Estimates, from a fitted model

Table. ML-estimated band gap [electronvolts].
Ni<sub>2</sub>SnSe<sub>4</sub>, 0.55
RbAlTe2, 2.61
Gd2MgMnO6, 2.63
CeEr<sub>0.95</sub>Dy<sub>0.05</sub>S<sub>3</sub>, 1.33
BaCuCo(PO4)2, 2.71
AgBi(AsSe<sub>3</sub>)<sub>2</sub>, 1.02
K<sub>3</sub>La<sub>6</sub>Sb<sub>5</sub>O<sub>12</sub>, 1.36
Sb<sub>0.049</sub>Te<sub>0.4725</sub>Hg<sub>1.007</sub>S<sub>0.4725</sub>, 0.62